# Approximate values from a learned model (not first-principles results)

Calculations on RbMnCrO₆ [P4₂nm, tetragonal] with ML-r²SCAN+U shifted to the HSE06 gap yield a long-wavelength birefringence of 0.14. Calculations on GaTiBr₄ [C2/c, monoclinic] with ML-r²SCAN+U+rVV10 shifted to the HSE06 gap yield a long-wavelength birefringence of 0.14. Calculations on TaBr4 [R3c] with ML-r²SCAN+rVV10 shifted to the HSE06 gap yield a long-wavelength birefringence of 0.18. Calculations on MgSe [P6₃mc, hexagonal] with ML-r²SCAN shifted to the HSE06 gap yield a long-wavelength birefringence of 0.011. With ML-r²SCAN+rVV10 shifted to the HSE06 gap, we obtain for RbAuUSe₃ [Cmcm, orthorhombic] a long-wavelength birefringence of 0.3. With ML-r²SCAN+U shifted to the HSE06 gap, we obtain for Li₂Ni₃(P₂O₇)₂ [P2₁/c, monoclinic] a long-wavelength birefringence of 0.018. With ML-r²SCAN+rVV10 shifted to the HSE06 gap, we obtain for Rb₃Ca₂NpTe₆ [C2/m, monoclinic] a long-wavelength birefringence of 0.3. Calculations on SrCa₄(AsO₄)₃F [P6₃, hexagonal] with ML-r²SCAN shifted to the HSE06 gap yield a long-wavelength birefringence of 0.008. With ML-r²SCAN+rVV10 shifted to the HSE06 gap, we obtain for C₁₀H₁₃NOS [P1̄, triclinic] a long-wavelength birefringence of 0.3. Calculations on Sc₂Cr₃O₁₂ [Pbcn, orthorhombic] with ML-r²SCAN+U shifted to the HSE06 gap yield a long-wavelength birefringence of 0.011. With ML-r²SCAN shifted to the HSE06 gap, we obtain for Ga₂Te₅ [I4/m, tetragonal] a long-wavelength birefringence of 0.6. Calculations on Cs₂Fr₃TlBr₆ [C2/m, monoclinic] with ML-r²SCAN+rVV10 shifted to the HSE06 gap yield a long-wavelength birefringence of 0.005. Calculations on C₁₀H₂₂O₄SSn₂ [P1̄, triclinic] with ML-r²SCAN+rVV10 shifted to the HSE06 gap yield a long-wavelength birefringence of 0.05. With ML-r²SCAN+rVV10 shifted to the HSE06 gap, we obtain for CaB2Se4 [R-3] a long-wavelength birefringence of 0.3. Calculations on ReSn₄Br₆OF₁₀ [P2/c, monoclinic] with ML-r²SCAN+rVV10 shifted to the HSE06 gap yield a long-wavelength birefringence of 0.20. Calculations on Rb₅GaMo₄O₁₆ [Cm, monoclinic] with ML-r²SCAN shifted to the HSE06 gap yield a long-wavelength birefringence of 0.022. Calculations on Sr2Cd4SiAs5 [C2/m] with ML-r²SCAN shifted to the HSE06 gap yield a long-wavelength birefringence of 0.3. Calculations on TlYSnCl₆ [P312, trigonal] with ML-r²SCAN+rVV10 shifted to the HSE06 gap yield a long-wavelength birefringence of 0.05. With ML-r²SCAN+U shifted to the HSE06 gap, we obtain for K2NaCrO4 [P21] a long-wavelength birefringence of 0.03. Calculations on C₁₂H₁₂Cl₄I₂O₂U [P1̄, triclinic] with ML-r²SCAN+rVV10 shifted to the HSE06 gap yield a long-wavelength birefringence of 0.23. Calculations on AgPbI₂Br [P4/mmm, tetragonal] with ML-r²SCAN+rVV10 shifted to the HSE06 gap yield a long-wavelength birefringence of 0.19. Calculations on K₂AgAuBr₆ [I4/mmm, tetragonal] with ML-r²SCAN+rVV10 shifted to the HSE06 gap yield a long-wavelength birefringence of 1.8. With ML-r²SCAN shifted to the HSE06 gap, we obtain for LiVF₆ [P4₂/mcm, tetragonal] a long-wavelength birefringence of 0.006. With ML-r²SCAN+rVV10 shifted to the HSE06 gap, we obtain for TlBiBr₄ [C2/c, monoclinic] a long-wavelength birefringence of 0.06.